Q: What does ML-HSE06 give for a lithium monovacancy in orthorhombic lithium orthoniobate (space group Pmn2_1) (remark: further charges may be stable)?
A: The trap level E_t − E_v (0/−1) is 1.10 eV.

Task: estimate the ML-r2SCAN with hybrid band edges result for amorphous Ge0.7Ta0.3O1.31N0.56 on monolayer MoS2 (remark: a learned potential made the glass; this method failed a lab check).
Answer: electron injection barrier 0.94 eV

Q: What does ML-r2SCAN and r2SCAN+rVV10 give for tetragonal Cd2SnBr6 (space group P4bm)?
A: The low-frequency dielectric constant is 13.3.

Q: What does ML-r2SCAN+rVV10 give for Be15ZnS2O14 (space group P2/m)?
A: The estimated electronic band gap is 4.33 eV.

Task: estimate the ML-r²SCAN result for the VB2/β-Ga2O3(-201) metal-semiconductor junction.
Answer: interfacial energy 0.90 J/m^2

Q: What does ML-r2SCAN+rVV10 give for tetragonal PbSn2Ge (space group I-42d)?
A: The estimated electronic band gap is 0.00 eV.

Q: What does ML-r2SCAN+rVV10 give for amorphous Si51As28Ga21 oxide (remark: a learned potential made the glass)?
A: The E_form is -2.39 eV atom⁻¹.

Q: What does ML-r2SCAN+rVV10 give for Ba7B4Se13 (space group C2/c)?
A: The modulus of rigidity (G) is 17.1 GPa.